# Machine-learning estimates for materials that may not exist

[ML-r²SCAN+rVV10] Mo3Te4P2 (#12): degree of spin polarization of the current = 3 %
[ML-r2SCAN] BaPt4SnAs2 (#166): minimum unscreened plasma energy over polarizations = 1.5 eV
[ML-r²SCAN+rVV10] CsScTe2O8 (P2/c): atomisation energy per atom = 4.5 eV/atom
[ML-r²SCAN+U] Ba4Mg4Cu3P4O21 (#20): ρ_calc = 4.7 g cm⁻³
[ML-r²SCAN shifted to the HSE06 gap] Zr2ScAlRh2O10 (P21/c): direct optical absorption onset E_onset at 1 μm⁻¹ = 3.4 eV
[ML-r2SCAN] Ti3Zr4In (#123): imaginary part of the dielectric constant at a wavelength of 633 nm = 20
[ML-r²SCAN+rVV10] Y9AgHgSb3Te7 (#74): interband part of Im ε(ω) at a photon energy of 0.5 eV = 22
[ML-r2SCAN] CaV2Ni3 (P4/mmm): reflectance at the dip = 49 %
[ML-r2SCAN] La7Mg7Co4Ni2Sb2 (#46): absorptive part ε2 of the interband dielectric function averaged from 800 to 2500 nm = 37
[ML-r2SCAN] NdGaP (P63/mmc): interband part of Im ε(ω) at a photon energy of 0.5 eV = 11
[ML-r2SCAN] Tb3Cu4Sn4 (Immm): interband part of Im ε(ω) at a photon energy of 0.5 eV = 29
[ML-r2SCAN] LaMg5Pd2 (#71): average acoustic velocity = 2.5 km/s
[ML-r²SCAN+rVV10] KNdGeS4 (P21), at 300 K: κL along c = 0.6 W m⁻¹ K⁻¹
[ML-r²SCAN+U+rVV10] CoCr3Cl12 (#148): m*_DOS,h = 7 m_e
[ML-r2SCAN] Nb6Al4V9PtRh2 (#12): interband part of Im ε(ω) at a photon energy of 0.75 eV = 64
[ML-r2SCAN] ZrBe2V33Ga4P2 (#194): average acoustic velocity = 3.6 km/s